Surrogate-model predictions

We ran surrogate HSE06 on Hf on Si's site next to interstitial C in beta-Si3N4 and found that its binding energy (positive if they attract) (Hf_Si(0) + C_i(+1) → Hf_Si–C_i(+1)) is 0.58 eV.
We ran ML-HSE06 on S substituting for O adjacent to N substituting for O in o-HfO2 (Pca21) and found that its stabilization energy of the pair in N_O(-1) + S_O(0) → N_O–S_O(-1) is 0.09 eV.
When Zn occupying one B site paired with a vacant N site at nearest-neighbour distance in zinc-blende BN is calculated with estimated HSE06, the binding energy (positive if they attract) (Fermi level at the valence band's top) is 3.19 eV.
We ran ML-HSE06 on Mn on Al's site next to Y on Al's site in w-AlN and found that its binding energy associated with Mn_Al(-1) + Y_Al(0) → Mn_Al–Y_Al(-1) is 0.06 eV.
We ran estimated HSE06 on Ga in place of one As atom paired with a C interstitial in zinc-blende GaAs (F-43m) and found that its fixed-charge binding energy for Ga_As(0) + C_i(0) → Ga_As–C_i(0) is 1.87 eV.
When Y occupying one Ca site adjacent to the V_Ca defect in fluorite CaF2 is calculated with ML-HSE06, the binding energy of the -1 complex is 0.93 eV.
When Cl on N's site next to Si on Ga's site in wurtzite GaN (P63mc) is calculated with estimated HSE06, the fixed-charge binding energy for Cl_N(0) + Si_Ga(+1) → Cl_N–Si_Ga(+1) is 0.13 eV.
We ran ML-HSE06 on a complex of a Br_O substitution and zinc replacing an aluminum atom in alpha-Al2O3 and found that its equilibrium binding energy at mid-gap is 0.96 eV.
When the O_P-Te_P pair in zinc-blende InP is calculated with ML-predicted HSE06, the binding energy (positive if they attract) (between neutral defects) is 0.43 eV.
We ran ML-HSE06 on Cd on W's site next to interstitial W in 2H-WSe2 and found that its binding energy for all-neutral constituents is 3.18 eV.
We ran ML-predicted HSE06 on a nearest-neighbor pair of titanium substituting for hafnium and magnesium on the silicon site in HfSiO4 (I41/amd) and found that its energy gain upon Mg_Si(+2) + Ti_Hf(0) → Mg_Si–Ti_Hf(+2) is 0.54 eV.
We ran ML-estimated HSE06 on O on Si's site next to interstitial C in Si-I and found that its binding energy of the pair in charge state 0 is 3.1 eV.
We ran surrogate HSE06 on a complex of Fe at an interstitial site and an interstitial Ni atom at nearest-neighbour separation in bixbyite Y2O3 and found that its binding energy for all-neutral constituents is 0.35 eV.
When Mg at a site normally held by La with a single C atom replacing O as its nearest neighbour in rhombohedral LaAlO3 (R-3c) is calculated with estimated HSE06, the binding energy of the -3 complex is -0.09 eV.
When the Fe_W-Zr_W complex in bulk 2H-WS2 is calculated with ML-HSE06, the binding energy at E_F = the conduction band's bottom is -1.13 eV.
We ran estimated HSE06 on Al on the Zn site next to substitutional Y on the Zn sublattice in wurtzite ZnO and found that its binding energy (positive if they attract) (between neutral defects) is -0.42 eV.
When Cu occupying one Hf site directly beside substitutional B on the Zr site in HfZrO4 (Pc) (an ordered alloy) is calculated with ML-HSE06, the binding energy (positive if they attract) (B_Zr(+1) + Cu_Hf(0) → B_Zr–Cu_Hf(+1)) is 1.46 eV.
We ran surrogate HSE06 on Ni on Sc's site next to P on O's site in bixbyite Sc2O3 and found that its reaction energy gain for Ni_Sc(+1) + P_O(+5) → Ni_Sc–P_O(+6) is 3 eV.
We ran ML-predicted HSE06 on Li occupying one Ga site immediately neighbouring Ta at a site normally held by Ga in β-Ga2O3 and found that its E_B (neutral) is 6.24 eV.
When Sr at a Zr site paired with a Cr atom at an interstitial site in monoclinic ZrO2 is calculated with surrogate HSE06, the binding energy (positive if they attract) (Sr_Zr(-2) + Cr_i(-1) → Sr_Zr–Cr_i(-3)) is 0 eV.
When the Si_Ga-Zr_Ga pair in zinc-blende GaSb (F-43m) is calculated with estimated HSE06, the binding energy (positive if they attract) (Fermi level at the valence band's top) is -0.19 eV.
We ran surrogate HSE06 on the C-on-Ge substitution and Ag occupying one Ge site on neighbouring sites in germanium and found that its pair binding energy at total charge 0 is 0.6 eV.
We ran estimated HSE06 on substitutional Zr on the Be sublattice beside a Ta_Be substitution in wurtzite BeO and found that its equilibrium binding energy at the conduction band's bottom is 0.95 eV.
We ran ML-HSE06 on Cl at an interstitial site paired with B substituting for C at nearest-neighbour distance in diamond and found that its binding energy for B_C(-1) + Cl_i(0) → B_C–Cl_i(-1) is 0.6 eV.
When a nearest-neighbor pair of a fluorine interstitial and indium replacing a silicon atom in Si2N2O (Cmc21) is calculated with ML-estimated HSE06, the binding energy in the neutral charge state is 1.3 eV.
We ran ML-estimated HSE06 on the first-neighbour pair formed by Hf at a site normally held by Si and Be at a site normally held by Si in α-quartz SiO2 and found that its fixed-charge binding energy for Be_Si(0) + Hf_Si(0) → Be_Si–Hf_Si(0) is 1.21 eV.
When a F_Si substitution next to Mg replacing a Si atom in 4H-SiC is calculated with ML-estimated HSE06, the complex binding energy, F_Si(+1) + Mg_Si(0) → F_Si–Mg_Si(+1) is 2.61 eV.
We ran surrogate HSE06 on aluminum in place of one zinc atom paired with copper replacing a zinc atom in zinc-blende ZnS and found that its charge-conserving binding energy for Al_Zn(+1) + Cu_Zn(-1) → Al_Zn–Cu_Zn(0) is 0.51 eV.
We ran ML-predicted HSE06 on substitutional Sb on the Mo sublattice paired with a S vacancy in bulk 2H-MoS2 and found that its binding energy for E_F pinned at the valence band's top is 0.39 eV.
We ran ML-predicted HSE06 on the Zr_In substitutional defect as a nearest neighbour of one B atom in place of a host In atom in In0.5Ga0.5As, with In and Ga in alternate (001) planes (the real alloy is mostly random) and found that its binding energy of the pair in charge state +1 is -0.04 eV.
When the S_As-Na_i complex in zinc-blende BAs is calculated with estimated HSE06, the binding energy (positive if they attract) (Fermi level at the conduction band's bottom) is 0.96 eV.
When Y occupying one Ti site with a single Sn atom replacing Ti as its nearest neighbour in tetragonal SrTiO3 (I4/mcm) is calculated with ML-estimated HSE06, the binding energy (positive if they attract) (Fermi level at mid-gap) is -0.2 eV.